Estimated by a model fitted to DFT

ML-predicted HSE06 gives a substitutional Se impurity at the O site neighboring a H interstitial defect in B1 MgO a pairing energy ((Se<sub>O</sub>–H<sub>i</sub>)<sup>••</sup> formed from Se<sub>O</sub><sup>•</sup> + H<sub>i</sub><sup>•</sup>, energy cost of separating the pair) of -0.1 eV.
estimated HSE06 predicts that a substitutional Fe impurity at the Ga site neighboring a substitutional Na impurity at the Ga site in hexagonal GaN (remark: shallow levels aren't counted) has an E<sub>c</sub> − ε(0/-) of 2.57 eV.
estimated HSE06 predicts that vacancy-mediated C diffusion on the O sublattice in bixbyite In<sub>2</sub>O<sub>3</sub> (charge state 0) has a migration barrier of 1.99 eV.
estimated HSE06 gives a substitutional Al impurity at the Ge site neighboring a substitutional Sn impurity at the Ge site in rutile GeO<sub>2</sub> (P4<sub>2</sub>/mnm) a pairing energy ((Al<sub>Ge</sub>–Sn<sub>Ge</sub>)′ formed from Al<sub>Ge</sub>′ + Sn<sub>Ge</sub><sup>×</sup>, energy cost of separating the pair) of -0.01 eV.